# A fitted model's guesses for real and hypothetical materials (not simulated directly)

orthorhombic Hf9Sc6Fe4Pt2(151) surface (Cmmm) / ML-r²SCAN / work function 3.45 eV
monoclinic copper diarsenate (C2/c) / ML-r²SCAN / electronic permittivity by r2SCAN 3.90
CsAuPo (Pmma) / ML-r²SCAN+rVV10 / hole mass 0.55 m_e
cubic RbBr(100)/tetragonal CuGaS2(101) junction / ML-r²SCAN+rVV10 with HSE06 band edges / valence offset (film less substrate) -1.82 eV
orthorhombic Nb2CuCa2(121) surface (Immm) / an ML model of the study of adsorption in HSE06+D4 (starting from r²SCAN's structures) / adsorption energy of O by HSE06+D4 -2.90 eV
tetragonal Sc6IrAu (I4/mmm) / ML-r²SCAN / predicted band gap 0.00 eV
orthorhombic Sc3MgO (Cmcm) / ML-r²SCAN (remark: without LO-TO splitting) / highest zone-center phonon 413 cm-1
trigonal InSb2Te3 (P-3m1) / ML-r²SCAN+rVV10 (remark: without LO-TO splitting) / highest zone-center phonon 164 cm-1
monoclinic (HfO2)2(SO3) (C2), (11-2) facet / ML-r²SCAN+rVV10 / surface energy 1.02 J/m2
glassy YSiTiOxNy (Y:Si:Ti = 56:34:10, O:N = 85:15) / ML-r²SCAN (remark: a learned potential made the glass) / formation energy -3.14 eV/atom
rhombohedral Cr3Si6Ag2O26 (R-3m) / ML-r²SCAN+rVV10 / predicted band gap 0.92 eV
tetragonal CdCa2P2 (P-421c) / ML-r²SCAN+rVV10 / electron effective mass 0.39 m_e
W3Al gate on a-SiO2 / ML-r²SCAN (remark: a learned potential made the glass) / unrelaxed work of separation 1.24 J/m²
orthorhombic TaMoPt6(100) surface (Pmm2) / ML-r²SCAN / work function 5.21 eV
chalcopyrite MgSnP2(110) surface / an ML model of the study of adsorption in HSE06+D4 (starting from r²SCAN+rVV10's structures) / adsorption energy of H by HSE06+D4 -0.45 eV
Mg2PtSc3 (R-3m), (11-20) surface / ML-r²SCAN / work function 3.34 eV